Estimated by a model fitted to DFT

crystal  method  work of separation [J/m²]
film of orthorhombic Ti3B4 (001) on orthorhombic NiSi (011)  ML-r2SCAN+rVV10  3.5